| formula | theory | remark | electron barrier from the first layer into the second [eV] |
|---|---|---|---|
| interface of PbHfO3 with PbSn0.25Zr0.75O3 (substrate: SrGeO3(001)) | an ML model of a dielectric-dependent hybrid with spin–orbit coupling | this method failed a lab check | -0.1 |
| interface of BiScO3 with CaSnO3 (substrate: KTa0.75Sb0.25O3(001)) | an ML model of a dielectric-dependent hybrid with spin–orbit coupling | this method failed a lab check | -0.3 |
| interface of PbTi0.75Hf0.25O3 with CaHfO3 (substrate: SrHfO3(001)) | an ML model of a dielectric-dependent hybrid with spin–orbit coupling | this method failed a lab check | 2.8 |
| interface of β-In0.5Al1.5O3 with β-Ga1.25Al0.75O3 (substrate: β-Al0.5Ga1.5O3(001)) | an ML model of a dielectric-dependent hybrid with spin–orbit coupling | this method failed a lab check | -0.1 |
| AgSbO3/Sr0.5Ca0.5ZrO3 on Ba0.5Ca0.5Hf0.75Ge0.25O3(001) | an ML model of a dielectric-dependent hybrid with spin–orbit coupling | this method failed a lab check | 3.9 |
| interface of BiLu0.5Sc0.5O3 with PbHf0.25Zr0.75O3 (substrate: Sr0.5Ca0.5SnO3(001)) | an ML model of a dielectric-dependent hybrid with spin–orbit coupling | this method failed a lab check | -0.5 |
| interface of β-AlGa0.75In0.25O3 with β-Al0.5In0.25Ga1.25O3 (substrate: β-Al0.5In0.5GaO3(−201)) | an ML model of a dielectric-dependent hybrid with spin–orbit coupling | this method failed a lab check | -0.3 |
| CaSnO3/BiScO3 on AgNbO3(001) | an ML model of a dielectric-dependent hybrid with spin–orbit coupling | this method failed a lab check | 0.2 |
| PbTiO3/LaAl0.5Sc0.5O3 on La0.5Bi0.5ScO3(001) | an ML model of a dielectric-dependent hybrid with spin–orbit coupling | this method failed a lab check | 2.8 |
| interface of Ba0.5Sr0.5Sn0.25Ge0.75O3 with Ba0.5Pb0.5Sn0.25Ti0.75O3 (substrate: K0.5Na0.5TaO3(001)) | an ML model of a dielectric-dependent hybrid with spin–orbit coupling | this method failed a lab check | 1.3 |
| interface of PbTiO3 with KNbO3 (substrate: PbSn0.5Ti0.5O3(001)) | an ML model of a dielectric-dependent hybrid with spin–orbit coupling | this method failed a lab check | -0.5 |
| β-Al0.25In0.25Ga1.5O3/β-Al0.75In0.5Ga0.75O3 on β-Al0.5In0.5GaO3(010) | an ML model of a dielectric-dependent hybrid with spin–orbit coupling | this method failed a lab check | 0.0 |